Estimated by a model fitted to DFT

With surrogate r²SCAN+rVV10, we obtain for SrBi₂O₄(100) (C2/m) with a V₃B₄(001) (Immm) overlayer (remark: this method failed a lab check: work of separation) an interface separation energy of 1.53 J/m². With surrogate r²SCAN+rVV10, we obtain for PbTiO₃(100) (Pm3̄m) with an Au(100) (Fm3̄m) overlayer (remark: this method failed a lab check: work of separation) an interface separation energy of 0.88 J/m². With surrogate r²SCAN+rVV10, we obtain for the Ni(111)–N-terminated TaN(0001) (tungsten carbide structure) interface (remark: this method has passed no lab check, and failed one on pairs that react) a work of interfacial separation per unit area of 3.66 J/m². Calculations on AuBr(001) (P4₂/ncm) with a Ba₅Ta₄O₁₅(0001) (P3̄m1) overlayer with surrogate r²SCAN+rVV10 yield an interface separation energy of 0.27 J/m². With surrogate r²SCAN+rVV10, we obtain for P213 PtAl(100) on F-43m BAs(100) (remark: this method failed a lab check: work of separation) an interface separation energy of 1.81 J/m². Calculations on SrHg(110) (Pm3̄m) with a TiSi₂(021) (Cmcm) overlayer with surrogate r²SCAN+rVV10 yield an interface separation energy of 1.78 J/m². Calculations on the Sb(0001)–MoN(0001) (δ-MoN structure) interface with surrogate r²SCAN+rVV10 (remark: this method has passed no lab check, and failed one on pairs that react) yield a work of interfacial separation per unit area of 0.71 J/m². Calculations on AlPO₄(0001) (P3₁21) with a Ta(110) (Im3̄m) overlayer with surrogate r²SCAN+rVV10 (remark: this method failed a lab check: work of separation) yield an interface separation energy of 1.98 J/m². With surrogate r²SCAN+rVV10, we obtain for the Pd(001)–MoB(110) (α-MoB structure) interface (remark: this method has passed no lab check, and failed one on pairs that react) a work of interfacial separation per unit area of 4.16 J/m². With surrogate r²SCAN+rVV10, we obtain for NbO₂(100) (I4₁/a) with a RbAgO(110) (I4/mmm) overlayer an interface separation energy of 0.45 J/m². With surrogate r²SCAN+rVV10, we obtain for Pm-3m PrMg(110) on R-3m KErTe2(10-14) (remark: this method failed a lab check: work of separation) an interface separation energy of 0.98 J/m². With surrogate r²SCAN+rVV10, we obtain for VNi₃(001) (I4/mmm) with a Hf₅Te₄(100) (I4/m) overlayer an interface separation energy of 2.05 J/m².